Formula, Space group, Case, Functional, Remark, Result
amorphous Sn0.82Na0.18Ox, -, -, ML-r²SCAN+rVV10, a learned potential made the glass, Young's modulus 109 GPa
HfZr2Se6, P-3m1, "neutral Se vacancy, selenium-rich environment", ML-r²SCAN+rVV10, -, formation enthalpy 3.41 eV
Ba2Ta4Au2Se7O8, P2_1, -, ML-r2SCAN, -, ΔEf -2.03 eV per atom
Cd0.6875Mg0.3125S/GaAs0.75Sb0.25 interface (substrate: InP(001)), -, -, ML-HSE06 + SOC, this method failed a lab check, valence band offset of the first layer with respect to the second layer -1.90 eV
Nb2AlC (0001)/MgCu2 (111), -, -, ML-r²SCAN+rVV10, this method failed a lab check, work of separation per unit area 4.16 J m-2
Mg3GdN3(31-1) surface, Cc, -, ML-r2SCAN, -, ionization potential 3.31 eV
Sc2Cu3Zn8Mo6, R-3m, -, ML-PBEsol, -, modulus of elasticity in shear 80 GPa
KTiAs, P4/nmm, -, ML-r2SCAN, -, Drude plasma frequency 1.74 eV
Zr4CN3, C2/m, "C and Zr on each other's sites, charge: 0", ML-r2SCAN, -, ΔE for site exchange of a nearby atom pair 12.63 eV
Mg14ZrV4Cu2W5(01-12) surface, R3m, -, ML-RPBE, -, ΔE_ads(OH) at the RPBE level -1.76 eV
Rh (100)/ML GaS, -, -, ML-r²SCAN+rVV10 with HSE06 band edges, this method failed a lab check, n-SBH 1.05 eV
monolayer ZrS3 on Sb(01-12), -, -, ML-r²SCAN+rVV10 with HSE06 band edges, this method failed a lab check, n-SBH 0.12 eV
BeCd5Ga2F18, P2_1/m, -, ML-HSE06, -, predicted band gap 5.72 eV
C10H18CdN4O8, C2/m, -, ML-r²SCAN+rVV10, -, electron effective mass m* 7.0 m_e
"Cu (100)/monoclinic Ga2O3 (100), lattice match 2", -, -, ML-r²SCAN+rVV10, this method failed a lab check, work of separation per unit area 0.94 J m-2
La4C4Se3, Amm2, -, ML-r2SCAN, -, hole mass 1.00 m_e
PdAuGa3, Immm, -, ML-r2SCAN, -, Drude plasma frequency 6.44 eV
ScBO3, R3c, -, ML-r2SCAN, -, ε∞ 3.63
"largely disordered La3Ir/amorphous ZrO2 interface, with 2 O/nm² at the interface", -, -, ML-r2SCAN, a learned potential made the glass, unrelaxed work of adhesion 4.37 J m-2
W host with Be solute at T = 850 K, -, -, ML-r2SCAN, -, grain-boundary segregation free energy ΔG_seg -1.82 eV
Rh (001)/Sn-ended Zr2SnC (0001), -, -, ML-r²SCAN+rVV10, this method failed a lab check, interface separation energy 4.35 J m-2
Pt3Sn (111)/ML α-In2Se3 (tetrahedral In down), -, -, ML-r²SCAN+rVV10 with HSE06 band edges, this method failed a lab check, n-SBH 0.74 eV
Cs2Pd2O3, P21/c, -, ML-G0W0 with spin-orbit coupling, -, predicted band gap 2.68 eV
H32C28S3O8, C2/m, Se at an interstitial site, "an ML model of the study of a defect (r²SCAN, against HSE06's band edges)", further charges may be stable, "energy of formation of the defect with the Fermi energy at the gap centre, in the growth limit that favours it 1.84 eV"